Pd(001) on top of LaInO$_{3}$(100)
functional: ML-r2SCAN+rVV10 with HSE06 band edges
Schottky barrier to the conduction band: 2.00 eV

interface between a-GaYO$_{3}$ and Si
functional: ML-r2SCAN with hybrid band edges
remark: a learned potential made the glass; this method failed a lab check
electron injection barrier: 0.76 eV

interface between a-Ta$_{0.8}$Hf$_{0.2}$O$_{2.4}$ and InAlAs$_{2}$
functional: ML-r2SCAN with hybrid band edges
remark: a learned potential made the glass; this method failed a lab check
electron injection barrier: 1.06 eV

CoSi$_{2}$(110)–ZrSe$_{2}$ monolayer interface
functional: ML-r2SCAN+rVV10 with HSE06 band edges
remark: this method failed a lab check
Schottky barrier to the conduction band: 0.34 eV

amorphous Al54Si28La18 oxynitride with 31% N
functional: ML-DFT-HSE06
remark: a learned potential made the glass
predicted bandgap energy with band tails included: 4.16 eV

amorphous Ti66P17W17
functional: ML-DFT-r2SCAN
remark: a learned potential made the glass
formation energy per atom: -0.35 eV atom⁻¹

C$_{2}$H$_{5}$CuINS [P31c, trigonal]
functional: ML-r2SCAN+rVV10
ΔH$_{f}$: -0.15 eV atom⁻¹

F12 Ga2 Ni2 Sn1 [P2/m, monoclinic]
functional: ML-DFT-HSE06
predicted energy band gap: 4.84 eV

(0001) La1 S3 Ti1 surface [R$\bar{3}$, rhombohedral]
functional: ML-r2SCAN+rVV10
ionisation energy: 4.14 eV

rhombohedral LaAlO$_{3}$(11$\bar{2}$0) with a KMgH$_{3}$(110) overlayer
functional: ML-r2SCAN+rVV10
remark: this method failed a lab check
work of separation: 2.22 J/m2

amorphous C oxynitride with 9% N
functional: ML-r2SCAN+rVV10
remark: a learned potential made the glass
formation energy per atom: -1.79 eV atom⁻¹

S1 Se6 Sr4 Y2 [Immm, orthorhombic], calculated at 300 K
functional: ML-r2SCAN+rVV10
κ$_{L}$ (isotopically pure): 5.6 W/m-K

Os$_{3}$Hf/a-ZrO$_{2}$ interface, interfacial oxygen 4.5 nm⁻²
functional: ML-DFT-r2SCAN
remark: a learned potential made the glass; this method failed a lab check
EWF: 4.24 eV

BeS(100) with a BaMoO$_{3}$(110) overlayer
functional: ML-r2SCAN+rVV10
remark: this method failed a lab check
work of separation: 1.41 J/m2

melt-quenched amorphous molybdenum-titanium-tungsten-phosphorus (48 at.% Mo, 17 at.% Ti, 17 at.% W and 18 at.% P)
functional: ML-DFT-r2SCAN
remark: a learned potential made the glass
formation energy per atom: -0.11 eV atom⁻¹

glassy TaTe$_{9}$
functional: ML-r2SCAN with HSE06's shift
remark: a learned potential made the glass; this method failed a lab check
predicted optical gap E$_{opt}$ from Tauc extrapolation: 0.64 eV

Au2 Rh3 Y1 [P6/mmm, hexagonal]
functional: ML-DFT-r2SCAN
predicted energy band gap: 0.00 eV

glassy Si$_{20}$Al$_{13}$Ta$_{4.1}$O$_{49.8}$N$_{13.2}$
functional: ML-DFT-HSE06
remark: a learned potential made the glass
predicted bandgap energy with band tails included: 4.10 eV

Ca3Y3MgS8 [R-3m]
functional: ML-r2SCAN+rVV10
plasma frequency ω$_{p}$: 2.74 eV

Ba1 Sb2 Se4 [Cc, monoclinic]
functional: ML-r2SCAN and r2SCAN+rVV10
ε(0): 23.8

glassy Zn$_{30.3}$Sn$_{10.5}$B$_{3.1}$O$_{56}$
functional: ML-r2SCAN+rVV10
remark: a learned potential made the glass
density: 5.77 g/cm3

Cr4 F13 O4 S1 Sb3 [P4$_{2}$/mnm, tetragonal]
functional: ML-r2SCAN+U
electron effective mass m*: 2.04 m_e

Be3 Cu4 Mn8 [P$\bar{6}$2m, hexagonal]
functional: ML-DFT-r2SCAN
ΔH$_{f}$: -0.01 eV atom⁻¹

Ag2 Hg1 Sn1 Te4 [I$\bar{4}$, tetragonal]
functional: ML-r2SCANh
ΔH$_{f}$: -0.23 eV atom⁻¹